Learned estimates of DFT results (not calculations).

Within ML-HSE06, the point defect Ga_Ti in tetragonal SnTiO4 (I4_1/amd, no. 141) (remark: further charges may be stable) is found to have a (0/+) level relative to the valence band maximum of 0.53 eV.
Interstitial O in SrNb2O6 (C2/m) was studied in ML-r²SCAN with HSE06 band edges (remark: further charges may be stable), where its (0/+) level relative to the valence band maximum equals 1.47 eV.